1. LiSbTeS6 (R3, #146): ML-r2SCAN volume 23 Å³/atom